Surrogate-model predictions

* Na(110) on Nb2O5(110) (B-type pentoxide structure): ML-predicted r²SCAN+rVV10 (remark: this method failed a lab check: a work of adhesion's change between two substrates) separation work 1.41 J m⁻²
* P63/mmc Ti2AlC(0001) on F-43m GaAs(111)A: ML-predicted r²SCAN+rVV10 (remark: this method failed a lab check: work of separation) ideal work of separation (W_sep) 3.06 J m⁻²
* P-31m Ta2N(10-10) with a Pm-3m ThTe(111) overlayer: ML-predicted r²SCAN+rVV10 ideal work of separation (W_sep) 2.99 J m⁻²
* C2/c Nb2O5(100) with a Pm-3m ZrRh3(110) overlayer: ML-predicted r²SCAN+rVV10 (remark: this method failed a lab check: work of separation) ideal work of separation (W_sep) 2.13 J m⁻²
* Pm-3m LuMg(100) on P6/mmm ZrB2(11-20): ML-predicted r²SCAN+rVV10 ideal work of separation (W_sep) 3.86 J m⁻²
* P63/mmc Ta2GaC(0001) with a Pnma FeB(110) overlayer: ML-predicted r²SCAN+rVV10 ideal work of separation (W_sep) 4.36 J m⁻²
* Im-3m Ta(100) on Fd-3m Ge(100): ML-predicted r²SCAN+rVV10 (remark: this method failed a lab check: work of separation) ideal work of separation (W_sep) 3.38 J m⁻²
* Fm-3m CaO(100) with a Pm-3m MgAg(110) overlayer: ML-predicted r²SCAN+rVV10 (remark: this method failed a lab check: work of separation) ideal work of separation (W_sep) 0.72 J m⁻²
* P63/mmc Ti2InN(0001) with a Cmcm Pd3S(001) overlayer: ML-predicted r²SCAN+rVV10 ideal work of separation (W_sep) 4.42 J m⁻²
* P6/mmm ThIr5(0001) with a Fm-3m Co2MnSi(111) overlayer: ML-predicted r²SCAN+rVV10 ideal work of separation (W_sep) 4.93 J m⁻²
* Fd-3m Ti2C(100) on Fm-3m ScAs(100): ML-predicted r²SCAN+rVV10 ideal work of separation (W_sep) 1.84 J m⁻²
* K(110)/C54-type TiSi2(010): ML-predicted r²SCAN+rVV10 (remark: this method has passed no lab check, and failed one on pairs that react) separation work 1.14 J m⁻²